# Learned estimates of DFT results (not calculations)

At the ML-r²SCAN and HSE06 level, NaAlF4 (space group Cmcm) shows a static relative permittivity of 5.70.

According to ML-r²SCAN+rVV10, K₂HfTe₃ (space group P1̄, #2) (T = 300 K) has a κ_lat without phonon-isotope scattering of 0.62 W/mK.

According to ML-r²SCAN, crystalline Ru₃Al on a-ZrO₂ (remark: a learned potential made the glass; this method failed a lab check) has a metal gate effective work function of 4.34 eV.

At the ML-r²SCAN level, Sc6Ga4Rh3Au3 (space group P4/mbm) shows a mean linear CTE at 300 K of 11.9 ×10⁻⁶ K⁻¹.